# Properties predicted by machine learning for known or invented materials (not simulated directly)

crystal, theory, remark, result
amorphous Sb22Si14S64, ML-DFT-HSE06, a learned potential made the glass, estimated band gap excluding tail states 2.8 eV
amorphous Ta46Al29Ga25 oxynitride with 16% N, ML-DFT-HSE06, a learned potential made the glass, estimated Eg including tail states 3.9 eV
amorphous Si41As16Te43 (at.%), ML-DFT-HSE06, a learned potential made the glass, estimated band gap excluding tail states 1.7 eV
amorphous Si12Sb5Te72Se11, ML-DFT-HSE06, a learned potential made the glass, estimated band gap excluding tail states 1.4 eV
amorphous Se60Ge30Si10, ML-r²SCAN+D3, a learned potential made the glass, estimated band gap excluding tail states 1.8 eV
amorphous Al0.53Sn0.47O1.22N0.34, ML-DFT-HSE06, a learned potential made the glass, estimated Eg including tail states 3.0 eV
amorphous Ge26Sb42Se32 (at.%), ML-DFT-HSE06, a learned potential made the glass, estimated band gap excluding tail states 1.4 eV
amorphous Ga6Ge10Se84 (at.%), ML-r²SCAN+D3, a learned potential made the glass, estimated band gap excluding tail states 1.6 eV